Crystal  Space group  Functional  Result
SrY3Te4  R3m  ML-r2SCAN+rVV10  energy of formation -1.6 eV/atom
La3Ag3Al2  Pmmm  ML-DFT (r2SCAN)  plasma frequency 3.2 eV